In2Bi4O9 (C2) by ML-r²SCANh (remark: without LO-TO splitting) -> top zone-centre optical mode 637 1/cm